Crystal	Symmetry	Case	Method	Remark	Result
Sr₃YP₃	#64	antisite Y on the P sublattice (Y_P)	ML-HSE06	further charges may be stable	(+/0) defect level above the top of the valence band 1.03 eV
Ti4Ni3Rh2	C2/m	-	ML-r2SCAN	-	estimated band gap 0.00 eV
La(111) on Li3PO4(110) (lithiophosphate structure)	-	-	ML-r2SCAN+rVV10	this method failed a lab check	W_sep 0.66 J/m2
LiBeGa₃As₄	#23	(110)-oriented surface	ML-r2SCAN	-	surface energy γ 0.64 J/m2
Ta(110)/SrMoO₄(112) stack	-	-	ML-r2SCAN+rVV10 with HSE06 band edges	-	n-type Schottky barrier 0.74 eV
crystalline AgPt on amorphous HfO2	-	-	ML-r2SCAN	a learned potential made the glass; this method failed a lab check	effective work function (EWF) 4.90 eV
Im-3m V(110) on P-43m Cu3VS4(110)	-	-	ML-r2SCAN+rVV10	this method failed a lab check	W_sep 2.94 J/m2
IrGa on a Si(001) substrate, with Mo segregated at the interface	-	-	ML-r2SCAN with HSE06 band edges	this method failed a lab check	n-type Schottky barrier 0.63 eV
thallium acetylacetonate	#45	-	ML-r2SCAN+rVV10	-	m_e* 1.82 m_e
RbSr₇Si₄Sc₄O₂₄	#215	neutral O-site vacancy (V_O), O-rich	ML-r2SCAN	-	E_f -0.07 eV
In0.75Ga0.25As/GaSb on In0.75Ga0.25As(001)	-	-	ML-HSE06 with spin–orbit coupling	this method failed a lab check	valence band lineup (In₀.₇₅Ga₀.₂₅As measured from GaSb) -0.70 eV
La₂Zn₆Sn	#164	-	ML-r2SCAN	-	rigidity modulus 26.4 GPa
tin antimonide	#194	-	ML-PBEsol	-	electron-phonon resistivity at 300 K 17.4 μΩ-cm
Mg2Fe5GeB2	P4/mbm	-	ML-r2SCAN	-	unscreened plasma frequency 2.53 eV
PbZrₓTi₁₋ₓO₃ (x = 0.25)/SrHfₓSn₁₋ₓO₃ (x = 0.25) heterojunction, strained to NdScO₃ (001)	-	-	an ML model of a dielectric-dependent hybrid with spin–orbit coupling	this method failed a lab check	valence band lineup (PbZr₀.₂₅Ti₀.₇₅O₃ measured from SrHf₀.₂₅Sn₀.₇₅O₃) 1.63 eV
Ca₂Zn₂P₃	#12	-	ML-r2SCAN	-	incompressibility 68 GPa
W₀.₆₅Hf₀.₂Ta₀.₁₅ metallic glass	-	-	ML-r2SCAN	a learned potential made the glass	energy of formation from the elements 0.29 eV atom⁻¹
CsY₂TlSi₂O₈	#143	-	ML-r2SCAN and HSE06	-	ε_∞ 3.22
HfSc₄MnIr₅	#216	-	ML-r2SCAN	-	α_V/3 at 300 K 8.1 ppm/K
amorphous As29Hf15Bi56	-	-	ML-r2SCAN with HSE06's shift	a learned potential made the glass; this method failed a lab check	estimated Tauc gap 0.97 eV
Pmmn CuTe(001) on P-3m1 TiS2(0001)	-	-	ML-r2SCAN+rVV10 with HSE06 band edges	this method failed a lab check	n-type Schottky barrier 0.26 eV
amorphous silicon titanium oxynitride (Si₀.₇₄Ti₀.₂₆ON₀.₆₆₇)	-	-	ML-r2SCAN with HSE06's shift	a learned potential made the glass; this method failed a lab check	estimated Tauc gap 3.53 eV
rhombohedral CaCO₃(101̄4)/rhombohedral SnSb₂Te₄(0001) stack	-	-	ML-r2SCAN+rVV10 with HSE06 band edges	-	valence band lineup (CaCO₃ measured from SnSb₂Te₄) -2.74 eV
Ba₆Na₂Si₅SeO₁₆	#91	-	ML-GW (G0W0 from r2SCAN)	-	estimated band gap 5.92 eV